Machine-learning estimates for real and hypothetical materials (not first-principles results)

Calculations on fluorine replacing sulfur in AGGS (AgGaGeS4) (No. 82) with ML-r²SCAN with HSE06 band edges (remark: further charges may be stable) yield a transition level ε(0/−1) measured from the VBM of 1.76 eV.

With ML-r²SCAN+rVV10, we obtain for V7Te12 (No. 12) a formation energy per atom of -0.50 eV atom⁻¹.